Estimated by a model fitted to DFT

formula & space group & system & functional & remark & result \\
\hline
c-boron nitride & - & complex of a lutetium-for-boron substitution and a fluorine-for-nitrogen substitution (Lu$_{\mathrm{B}}$–F$_{\mathrm{N}}$) & ML-estimated HSE06 & shallow levels aren't counted & (2+/+) defect level above the top of the valence band 3.11 eV \\
Al2O3 & C2/m & S migration by the vacancy mechanism, θ-phase, on O's site, paired with a vacancy of O, charge -2 & ML-estimated HSE06 & - & migration barrier 4.66 eV \\
monoclinic hafnium(IV) oxide & - & complex of a titanium-for-hafnium substitution and a boron-for-hafnium substitution (Ti$_{\mathrm{Hf}}$–B$_{\mathrm{Hf}}$) & ML-estimated HSE06 & - & binding energy E$_{b}$ (positive if bound) for B$_{\mathrm{Hf}}^{0}$ + Ti$_{\mathrm{Hf}}^{0}$ → (B$_{\mathrm{Hf}}$-Ti$_{\mathrm{Hf}}$)$^{0}$ 0.32 eV \\
zinc-blende boron monoarsenide & - & complex of a germanium-for-boron substitution and a fluorine-for-arsenic substitution (Ge$_{\mathrm{B}}$–F$_{\mathrm{As}}$) & ML-estimated HSE06 & shallow levels aren't counted & (0/−) defect level above the top of the valence band 1.11 eV \\